melt-quenched amorphous iron-lanthanum-carbon (56 at.% Fe, 20 at.% La and 24 at.% C) by ML-r2SCAN (remark: a learned potential made the glass; the modulus is about 15% above a fully relaxed glass's) → elastic modulus 83 GPa
amorphous Al74Cu26 oxide by ML-r2SCAN+rVV10 (remark: a learned potential made the glass) → elastic modulus 139 GPa
glassy Ga<sub>24.6</sub>Sn<sub>11</sub>Al<sub>2.3</sub>O<sub>62.2</sub> by ML-r2SCAN+rVV10 (remark: a learned potential made the glass) → elastic modulus 129 GPa
glassy Ga<sub>26.4</sub>Y<sub>13.6</sub>O<sub>60</sub> by ML-r2SCAN+rVV10 (remark: a learned potential made the glass) → elastic modulus 110 GPa
amorphous Hf0.55Si0.32Sr0.13Ox by ML-r2SCAN+rVV10 (remark: a learned potential made the glass) → elastic modulus 100 GPa
amorphous Ni89P11 by ML-r2SCAN (remark: a learned potential made the glass; the modulus is about 15% above a fully relaxed glass's) → elastic modulus 122 GPa
melt-quenched amorphous cobalt-titanium-silicon-boron (56 at.% Co, 15 at.% Ti, 12 at.% Si and 17 at.% B) by ML-r2SCAN (remark: a learned potential made the glass; the modulus is about 15% above a fully relaxed glass's) → elastic modulus 189 GPa
glassy Si<sub>26.7</sub>Mg<sub>15.7</sub>O<sub>34.6</sub>N<sub>23</sub> by ML-r2SCAN+rVV10 (remark: a learned potential made the glass) → elastic modulus 142 GPa
glassy zirconium-nitrogen (84 at.% Zr and 16 at.% N) by ML-r2SCAN (remark: a learned potential made the glass; the modulus is about 15% above a fully relaxed glass's) → elastic modulus 95 GPa
glassy Sr<sub>15.5</sub>Al<sub>14.2</sub>B<sub>13.4</sub>O<sub>56.9</sub> by ML-r2SCAN+rVV10 (remark: a learned potential made the glass) → elastic modulus 61 GPa
glassy Hf<sub>30.3</sub>Si<sub>3.7</sub>O<sub>62</sub>N<sub>4</sub> by ML-r2SCAN+rVV10 (remark: a learned potential made the glass) → elastic modulus 145 GPa
glassy Si<sub>16.9</sub>Bi<sub>15.4</sub>Ti<sub>3.6</sub>O<sub>64.1</sub> by ML-r2SCAN+rVV10 (remark: a learned potential made the glass) → elastic modulus 59 GPa
glassy In<sub>27.3</sub>Lu<sub>7</sub>Si<sub>4.7</sub>O<sub>60.9</sub> by ML-r2SCAN+rVV10 (remark: a learned potential made the glass) → elastic modulus 103 GPa
glassy tantalum-boron-nitrogen (43 at.% Ta, 15 at.% B and 42 at.% N) by ML-r2SCAN (remark: a learned potential made the glass; the modulus is about 15% above a fully relaxed glass's) → elastic modulus 223 GPa
glassy germanium-arsenic-tellurium-selenium (53 at.% Ge, 15 at.% As, 13 at.% Te and 19 at.% Se) by ML-r2SCAN+rVV10 (remark: a learned potential made the glass) → elastic modulus 40 GPa
glassy Si<sub>32</sub>Hf<sub>8</sub>O<sub>19.8</sub>N<sub>40.2</sub> by ML-r2SCAN+rVV10 (remark: a learned potential made the glass) → elastic modulus 178 GPa
glassy germanium-tellurium-selenium (31 at.% Ge, 55 at.% Te and 14 at.% Se) by ML-r2SCAN+rVV10 (remark: a learned potential made the glass) → elastic modulus 20 GPa
glassy Si<sub>37.5</sub>B<sub>3.3</sub>O<sub>17.8</sub>N<sub>41.5</sub> by ML-r2SCAN+rVV10 (remark: a learned potential made the glass) → elastic modulus 201 GPa
glassy gallium-arsenic-sulfur (19 at.% Ga, 65 at.% As and 16 at.% S) by ML-r2SCAN+rVV10 (remark: a learned potential made the glass) → elastic modulus 42 GPa
glassy Si<sub>29.2</sub>Al<sub>2.8</sub>Mg<sub>2.8</sub>O<sub>65.3</sub> by ML-r2SCAN+rVV10 (remark: a learned potential made the glass) → elastic modulus 72 GPa
amorphous Ca16S35Si49 by ML-r2SCAN+rVV10 (remark: a learned potential made the glass) → elastic modulus 48 GPa
glassy B<sub>23.3</sub>Si<sub>10.5</sub>Mg<sub>5.1</sub>O<sub>61.1</sub> by ML-r2SCAN+rVV10 (remark: a learned potential made the glass) → elastic modulus 43 GPa
amorphous Ga82Mg14B4 oxide by ML-r2SCAN+rVV10 (remark: a learned potential made the glass) → elastic modulus 113 GPa
amorphous Ta42Zn27Al22Ge9 oxide by ML-r2SCAN+rVV10 (remark: a learned potential made the glass) → elastic modulus 98 GPa